LiScSe2O8 [I-4], at 300 K | ML-r²SCAN | κL (isotopically pure) 2.58 W m⁻¹ K⁻¹
Li2Co2GeO6 [C2/m], temperature: 300 | ML-r²SCAN | direction-averaged phonon thermal conductivity of the isotopically pure crystal at 300 K from the Boltzmann transport equation with r2SCAN 13.3 W m⁻¹ K⁻¹
Dy4GaSbS9 [Aea2] | ML-r²SCAN | direction-averaged phonon thermal conductivity of the isotopically pure crystal at 300 K from the Boltzmann transport equation with r2SCAN 1.03 W m⁻¹ K⁻¹
Mo3InZn6Ca3Li3N14 [P1], at 300 K | ML-r²SCAN | κL (isotopically pure) 5.5 W m⁻¹ K⁻¹
InGeAsS [P3m1], at 300 K | ML-r2SCAN+rVV10 | κL (isotopically pure) 15.1 W m⁻¹ K⁻¹
Ga4Ca8As4Se3S3 [P1] | ML-r2SCAN+D4 | direction-averaged phonon thermal conductivity of the isotopically pure crystal at 300 K from the Boltzmann transport equation with r2SCAN 3.03 W m⁻¹ K⁻¹
Al4GeSe3S [P1] | ML-r2SCAN+rVV10 | direction-averaged phonon thermal conductivity of the isotopically pure crystal at 300 K from the Boltzmann transport equation with r2SCAN 14.7 W m⁻¹ K⁻¹
PaSi11BiAs4Ru [P21212], at 300 K | ML-r²SCAN | κL (isotopically pure) 8.0 W m⁻¹ K⁻¹
Bi2Ca2Ba [P-3m1], at 300 K | ML-r2SCAN+rVV10 | κL (isotopically pure) 3.13 W m⁻¹ K⁻¹
Cs4Bi2O5 [Cm], at 300 K | ML-r²SCAN | κL (isotopically pure) 0.59 W m⁻¹ K⁻¹
Al3GaSb4 [I-42m], at 300 K | ML-r2SCAN+rVV10 | κL (isotopically pure) 42 W m⁻¹ K⁻¹
Hg2CoTe3 [Cmc21], at 300 K | ML-r2SCAN+rVV10 | κL (isotopically pure) 0.59 W m⁻¹ K⁻¹
AuTiPuCe9O25 [C2/m], at 300 K | ML-r²SCAN | κL (isotopically pure) 4.8 W m⁻¹ K⁻¹
Ti2BaO5 [Pbam], at 300 K | ML-r²SCAN | κL (isotopically pure) 3.9 W m⁻¹ K⁻¹
CuCo2InS4 [I-42m], at 300 K | ML-r²SCAN | κL (isotopically pure) 14.5 W m⁻¹ K⁻¹
Al3MgGeN5 [Pm], at 300 K | ML-r²SCAN | κL (isotopically pure) 107 W m⁻¹ K⁻¹